compound & space group & case & method & remark & result \\
\hline
amorphous ZnHfO3 on a GaN substrate & - & - & ML-r2SCAN with hybrid band edges & a learned potential made the glass; this method failed a lab check & conduction band offset (barrier for electrons) 0.97 eV \\
interface between Mo (110) and MnP-type PdSi (011) & - & - & ML-r2SCAN+rVV10 & this method failed a lab check & ideal work of separation 3.78 J/m^2 \\
Fe4YCaGe4 & P4/mmm & (0 0 1) face & ML-RPBE & - & CH3 adsorption energy using the revised PBE functional of Hammer, Hansen and Nørskov 0.77 eV \\
Au3Rh2Ca3 & P-62m & (11-21) face & ML-r2SCAN & - & surface energy per unit area 0.92 J/m^2 \\
HgCdO2 (11-1)/YTaO4 (010) heterointerface & - & - & ML-r2SCAN+rVV10 with HSE06 band edges & - & valence band step from YTaO4 to HgCdO2 1.31 eV \\
Nb4CAs2 & Pbam & - & ML-r2SCAN & - & formation energy -0.69 eV per atom \\
monolayer BiOI on As(0001) & - & - & ML-r2SCAN+rVV10 & - & unrelaxed W_sep 0.23 J/m^2 \\
SiO2 (100) (P4_12_12)/Tm2O3 (110) heterointerface & - & - & ML-r2SCAN+rVV10 with HSE06 band edges & 4f levels left out & valence band step from Tm2O3 to SiO2 -0.90 eV \\
amorphous Ga0.8Ti0.2O1.16N0.29 on a single-layer MoTe2 substrate & - & - & ML-r2SCAN with hybrid band edges & a learned potential made the glass; this method failed a lab check & conduction band offset (barrier for electrons) 0.20 eV \\
Pm-3m SrHg(110) on Fm-3m MgS(100) & - & - & ML-r2SCAN+rVV10 & this method failed a lab check & ideal work of separation 0.62 J/m^2 \\
AgYbP4O12 & P2_1/c & - & ML-r2SCAN & - & optical permittivity ε_opt 2.85 \\
AlAsP (P content 6.25%)/In0.8125Ga0.1875As0.75P0.25 heterostructure on InAs(110) & - & - & ML-HSE06 with spin–orbit coupling & this method failed a lab check & valence band step from In0.8125Ga0.1875As0.75P0.25 to AlAs0.9375P0.0625 -0.21 eV \\